Surrogate-model predictions

At the ML-estimated DFT (r2SCAN) level, migration of the Ni interstitial in diamond-cubic Si (charge state +1) shows a migration barrier of 0.19 eV. At the estimated hybrid DFT (HSE06) level, migration of the I interstitial in 3C-SiC (charge state +3) shows a migration barrier of 3.2 eV.